Compound	Symmetry	Method	Result
NiTaS2	C2/c	ML-r²SCAN	density of states at the Fermi energy 0.268 per eV per atom
CaAlB14	Imma	ML-r²SCAN	reflectivity (633 nm) 21.3 %
CuSeO4	No. 227	ML-r²SCAN	ρ_calc 4.17 g/cm^3
La4Pt2Fe	No. 63	ML-r²SCAN	electronic density of states at the Fermi level N(E_F) 0.81 per eV per atom
Sc3CoIr2	P-3m1	ML-r²SCAN	density of states at the Fermi energy 0.250 per eV per atom
Sc6Zn9SiNi7Rh	P-1	ML-r²SCAN	solar absorptivity of the opaque material 38.9 %
Ba2PdAu3V4	No. 115	ML-r²SCAN	imaginary part of the interband dielectric function at 3 eV 10.6
Ca2RhCu2	No. 12	ML-r²SCAN	resistivity × MFP along the best axis 17.1 ×10⁻¹⁶ Ω m²